Machine-learning estimates (not first-principles results).

C<sub>2</sub>AlPO<sub>4</sub> (space group Pmn2<sub>1</sub>) / ML-HSE / ΔE<sub>f</sub> -1.69 eV atom⁻¹
Cu2InVSe4 (space group Ama2), Cu vacancy, in the growth that favours it most / ML-r²SCAN+rVV10 with HSE06 band edges (remark: further charges may be stable) / formation energy for E<sub>F</sub> in the middle of the band gap 0.13 eV
Im-3m Cs(100) on P21/c As2Se3(010), fit 2 / ML-r²SCAN+rVV10 (remark: this method failed a lab check) / interfacial work of separation 0.90 J/m^2
(10-10) ZrNi<sub>4</sub>Cu surface (space group P-6m2) / ML-r²SCAN / energy of hydrogen adsorption with the regularized-restored SCAN (r²SCAN) functional -1.04 eV
crystalline Mn3Ti on amorphous Al2O3 / ML-r²SCAN (remark: a learned potential made the glass) / unrelaxed interfacial separation energy per unit area 3.34 J/m^2
NiTe<sub>6</sub>O<sub>13</sub> (space group Cmc2<sub>1</sub>), evaluated at temperature T = 300 K / ML-r²SCAN+U / isotopically pure κ<sub>ph</sub> 1.29 W/(m K)
(130) Nd<sub>3</sub>LuIn<sub>4</sub> surface (space group Immm) / ML-r²SCAN+rVV10 / WF 3.46 eV
(110) CaPd<sub>6</sub>Au<sub>2</sub> surface (space group P4<sub>2</sub>/mnm) / ML-r²SCAN / surface energy 1.31 J/m^2
hexagonal LiPd(0001) grown on hexagonal SrAgP(10-12) / ML-r²SCAN+rVV10 (remark: this method failed a lab check) / interfacial work of separation 1.99 J/m^2
(001) Nd<sub>2</sub>Be<sub>3</sub>NiO<sub>7</sub> surface (space group I4/mmm), from the bulk band edges / ML-r²SCAN (remark: 4f levels left out) / valence band maximum below the vacuum level 4.45 eV
Cr<sub>3</sub>RhIr<sub>4</sub> (space group I4/mmm) / ML-r²SCAN / predicted band gap 0.00 eV
(100) CuGa<sub>2</sub>O(SeO<sub>3</sub>)<sub>3</sub> surface (space group Pmna) / ML-r²SCAN / valence band maximum below the vacuum level 6.54 eV
amorphous Hf71La21Si8 oxide / ML-r²SCAN (remark: a learned potential made the glass) / total dielectric constant (electronic + ionic) 19.0
LaScIn (space group Pnma) / ML-r²SCAN / predicted band gap 0.00 eV
C<sub>4</sub>H<sub>3</sub>KN<sub>2</sub>O<sub>4</sub> (space group C2/c) / ML-HSE / predicted band gap 4.27 eV
(21-31) RbPbLaCl<sub>6</sub> surface (space group P-31c), from the bulk band edges / ML-r²SCAN+rVV10 / valence band maximum below the vacuum level 7.33 eV
Rb<sub>4</sub>SnSb<sub>2</sub>SF<sub>20</sub> (space group C222<sub>1</sub>) / ML-r²SCAN / hole effective mass m<sub>p</sub>* 44 m_0
GaN(10-10) with a NiBi<sub>2</sub> overlayer / ML-r²SCAN / areal energy density of the interface 1.50 J/m^2
C6H4LiNO3 (space group C2/c) / ML-r²SCAN / static dielectric constant 4.47
glassy Si<sub>0.96</sub>P<sub>0.04</sub>O<sub>1.787</sub>N<sub>0.155</sub> / ML-r²SCAN+rVV10 (remark: a learned potential made the glass) / density ρ 2.30 g/cm³
ordered Hf<sub>0.5</sub>Ti<sub>0.5</sub>Al<sub>8</sub>IrRh (space group C2/m) / ML-r²SCAN / plasma energy ħω_p 2.91 eV
Ce6YNb3Ga4Ni27 (space group Amm2) / ML-r²SCAN / predicted band gap 0.00 eV
Ti<sub>3</sub>B<sub>4</sub>Rh (space group F-43m) / ML-r²SCAN / direction-averaged coefficient of linear thermal expansion (CLTE) at 300 K 6.4 10⁻⁶/K
ordered Zn<sub>2</sub>In<sub>0.5</sub>Ga<sub>0.5</sub>SbS<sub>6</sub> (space group R3) / ML-r²SCAN (remark: without LO-TO splitting) / highest phonon wavenumber at q = 0 (without LO–TO splitting) 369 cm-1